Q: What does ML-r2SCAN+rVV10 give for HfSiS(001) grown on MgSiAs2(101) (remark: this method failed a lab check)?
A: The interface separation energy is 0.5 J m-2.

Task: estimate the ML-r2SCAN+rVV10 result for Pna21 CdP2(010) on Cmcm SnSe(010) (remark: this method failed a lab check).
Answer: interface separation energy 0.5 J m-2

Task: estimate the ML-r2SCAN+rVV10 result for Ti3AlN(100) grown on Ge4As2Te7(0001) (remark: this method failed a lab check).
Answer: interface separation energy 1.5 J m-2

Task: estimate the ML-r2SCAN+rVV10 result for Ta(110) grown on Bi2Te2Se(0001) (remark: this method failed a lab check).
Answer: interface separation energy 2.1 J m-2